Predictions of a model fitted to DFT for materials that may not exist.

Bi(0001) in contact with baddeleyite-type ZrO2(001) by ML-r2SCAN+rVV10 (remark: this method failed a lab check) -> ideal work of separation (W_sep) 0.41 J m-2
orthorhombic Ba2ZnRuS5 [No. 36] by ML-r2SCAN meta-GGA (remark: without LO-TO splitting) -> maximum zone-center phonon frequency (no LO-TO splitting) 371 cm^-1
rhombohedral Cd4Te3Se [No. 160], fluorine substituting for tellurium by ML-HSE06 hybrid DFT (remark: further charges may be stable) -> (+1/0) defect level above the top of the valence band 1.22 eV
tetragonal La3Nd15Zn4Bi3Pd8 [No. 140], neutral vacancy on the bismuth sublattice, Bi-rich by ML-r2SCAN meta-GGA -> energy of formation 3.64 eV
melt-quenched amorphous Se56As20W18Sn6 by ML-r2SCAN with HSE06's shift (remark: a learned potential made the glass; this method failed a lab check) -> predicted Tauc gap energy E_T 1.48 eV
interface between crystalline Ta3Be and a-ZrO2, with 4.5 interfacial O atoms per nm² by ML-r2SCAN meta-GGA (remark: a learned potential made the glass) -> unrelaxed interfacial separation energy per unit area 3.54 J m-2
(213)-oriented tetragonal OsBeGe surface [No. 107] by ML-r2SCAN meta-GGA -> surface energy per unit area 2.18 J m-2
rhombohedral SrLaAsTe [No. 160], nitrogen substituting for tellurium by ML-r2SCAN+rVV10 with HSE06 band edges (remark: further charges may be stable) -> (0/-1) defect level above the top of the valence band 0.05 eV
Nb5MoN6 [Pmma] by ML-r2SCAN meta-GGA -> B_0 342 GPa
(011)-oriented monoclinic Au2AlTe3 surface [No. 9] by ML-r2SCAN meta-GGA -> vacuum work function 5.15 eV
a-Fe39Co34Hf15B12 by ML-r2SCAN meta-GGA (remark: a learned potential made the glass; the modulus is about 15% above a fully relaxed glass's) -> Young modulus 149 GPa
rhombohedral YTi2TaC4 [No. 166] by ML-r2SCAN meta-GGA -> shear elastic modulus 172 GPa
Zr6Ta6Ni7Ru7 [C2/m], (110) surface by an ML model of the study of adsorption in HSE06+D4 (starting from r2SCAN's structures) -> adsorption energy ΔE_H calculated with HSE06+D4 -1.18 eV
monoclinic KCu2H3Te2O10 [No. 12] by ML-r2SCAN meta-GGA -> enthalpy of formation -1.07 eV atom⁻¹
Cd0.4375Zn0.5625Se/InP grown on InP(001) by ML-HSE06 + SOC (remark: this method failed a lab check) -> VBM of Zn0.5625Cd0.4375Se relative to InP -0.35 eV
rhombohedral Ra2Cu2NpSe5 [No. 148] by ML-r2SCAN+rVV10 -> m_e* 5.9 m₀
Al0.9375In0.0625As/In0.6875Ga0.3125As0.1875P0.8125 grown on Si0.25Ge0.75(001) by ML-HSE06 + SOC (remark: this method failed a lab check) -> VBM of In0.0625Al0.9375As relative to In0.6875Ga0.3125As0.1875P0.8125 -0.21 eV
Y3Te2S2 [C2/m], (510) surface by ML-r2SCAN meta-GGA -> surface energy per unit area 0.47 J m-2
tetragonal HfSnMoO6 [No. 102] by ML-r2SCAN meta-GGA (remark: without LO-TO splitting) -> maximum zone-center phonon frequency (no LO-TO splitting) 780 cm^-1
Fm-3m MgSe(100) on P63/mmc InGaO3(0001) by ML-r2SCAN+rVV10 (remark: this method failed a lab check) -> separation work 0.92 J m-2
crystalline RuZrC2 on amorphous HfSiO4 with 4.5 O/nm² between them by ML-r2SCAN meta-GGA (remark: a learned potential made the glass) -> unrelaxed interfacial separation energy per unit area 1.91 J m-2
melt-quenched amorphous Mg0.46Si0.36Sr0.18OxNy (N/(N+O) = 0.21) by ML-r2SCAN meta-GGA (remark: a learned potential made the glass) -> formation energy -2.58 eV atom⁻¹
melt-quenched amorphous La2O3-ZrO2 (26.1 mol% ZrO2, balance La2O3) by ML-r2SCAN+rVV10 (remark: a learned potential made the glass) -> formation energy -3.69 eV atom⁻¹
F in Pd at 900 K by ML-r2SCAN meta-GGA -> GB segregation free energy -0.66 eV